# Properties predicted by machine learning for possibly hypothetical materials (not simulated directly)

[ML-r²SCANh] LaMnNb6O12 (P-31m): static dielectric constant ε_0 = 21.6
[ML-r²SCANh] H₂₂C₂₃N₆O₅ (R-3c): static dielectric constant ε_0 = 3.76
[ML-DFT-r2SCAN] InNb₃As₆O₂₄ (R3): static dielectric constant ε_0 = 12.1
[ML-DFT-r2SCAN] CaBON (P21/c): static dielectric constant ε_0 = 10.4
[ML-DFT-r2SCAN] titanium platinum gallium antimonide Ti₂Pt₂GaSb (I-42d): static dielectric constant ε_0 = 23.6
[ML-DFT-r2SCAN] lanthanum zirconium tin oxide La₄Zr₂SnO₁₂ (R-3): static dielectric constant ε_0 = 27.7
[ML-DFT-r2SCAN] BiCa₂PO₆ (P2₁/c): static dielectric constant ε_0 = 27.8
[ML-DFT-r2SCAN] samarium actinium beryllium oxide SmAcBe₂O₅ (C2): static dielectric constant ε_0 = 27.6
[ML-DFT-r2SCAN] AlAgTeSe (I2₁2₁2₁): static dielectric constant ε_0 = 9.2
[ML-DFT-r2SCAN] AlBe₂TaBa₂O₈ (C2): static dielectric constant ε_0 = 15.0
[ML-r²SCAN and r²SCAN+rVV10] potassium yttrium cadmium sulfide KYCd₂S₄ (R3m): static dielectric constant ε_0 = 10.8
[ML-r²SCAN and PBEsol+U] potassium aluminum fluoride K₂AlF₅ (P1): static dielectric constant ε_0 = 6.10